Estimates, from a fitted model

For each compound: ML-estimated bulk modulus K [GPa]; ML-estimated volume per atom [Å³ per atom]; ML-estimated formation enthalpy [eV/atom]
Li1.95Na0.05O (space group Fm-3m) | 77 8.4 -2.05
CFSi | 37.0 13.8 -1.23
PO (space group Fm-3m) | 14.3 16.3 -1.41
Ni2O (space group P6_3/mmc) | 177 9.9 -0.62
MgSnO3 | 163 11.1 -2.44
Ba3CoMnO6 | 107 15.1 -2.49
CoH2MoO5 | 52 11.1 -1.52
KGe3Sb5S11 | 23.4 26 -0.42
MgZr2N | 115 17.4 -1.02
Au0.19Pd0.81Te2 | 63 24 -0.27
Zn0.96Be0.04Te | 52 28 -0.59
CeAuAs | 87 23 -1.04
Sc6Yb15Cu8Ge20 | 84 19.8 -0.74
NiMg8Y2 | 46.8 24 -0.15
TaTlO4 | 174 12.6 -2.16
NiMg(GeO3)2 (space group R-3) | 181 9.9 -2.12
EuCu2Si1.13Ge0.87 (space group I4/mmm) | 87 17.0 -0.49
NdSeF | 94 19.5 -3.16
SnOsO4 | 234 11.4 -1.47
Al4.2Si0.8Mo2 | 156 14.8 -0.39
Ni2FeH6 | 130 5.9 0.02
NI3 | 8.4 37 0.35
V2S | 155 13.6 -0.76
Ga0.3Fe0.7F3 | 35.2 12.6 -2.65
MgV4S8 (space group F-43m) | 97 17.8 -1.12
Fe1.34Cr0.66O3 (space group R-3c) | 193 10.1 -1.96
CuErMg | 61 21 -0.22
ZnPtO3 | 193 10.7 -1.08
Ca6FeC2N7 (space group P2_12_12) | 77 15.0 -0.90
ScAgS2 | 69 19.9 -1.43
HfRu3 (space group Pm-3m) | 237 15.1 -0.34
Sb3TeI | 29.5 34 -0.13